formula  space group  system  method  remark  result
rubidium tungsten chloride RbWCl6  C2/c  -  ML-r2SCAN+U+rVV10  -  estimated Eg 1.29 eV
SiO2/HfO2 (amorphous, oxide dipole layer with C/La = 75/25)  -  -  ML-r2SCAN  a learned potential made the glass; this method failed a lab check; the HfO2 is largely crystalline  Vth shift -0.660 V
ZnGeAsP  Cc  Sb(Ge) defect  ML-HSE06  further charges may be stable  (+/0) CTL above the VBM 1.35 eV
La2O4 (201) surface  C2/m  from the bulk band edges  ML-r2SCAN  -  IP 5.31 eV
ZnMgTeS  R3m  at 300 K  ML-r2SCAN+rVV10  -  κL (isotopically pure) 15.8 W/m·K
Na2BeO2 (sodium beryllate)  I-42d  Na(i) defect, in the growth that favours it most  ML-r2SCAN with HSE06 band edges  further charges may be stable  formation energy with the Fermi level at midgap 1.10 eV
lanthanum titanium oxide La14Ti12O45  P-3  -  ML-r2SCAN  -  estimated Eg 3.04 eV
Ni(B) alloy at 600 K  -  -  ML-r2SCAN  -  intergranular segregation free energy -1.62 eV
YCl3·6H2O  P2/c  -  ML-r2SCAN+rVV10  -  electron effective mass m* 0.49 m0
magnesium zinc sulfide MgZn3S4  I-42m  Gd(Zn) defect  ML-r2SCAN with HSE06 band edges  further charges may be stable; 4f levels left out  (0/−) CTL above the VBM 3.51 eV
SmKP4O12  C2/c  temperature: 300  ML-r2SCAN  -  isotopically pure average lattice thermal conductivity at 300 K (r2SCAN, BTE) 1.23 W/m·K
CuPb2BTe4 (100) surface  I-4  -  ML-r2SCAN  -  IP 4.66 eV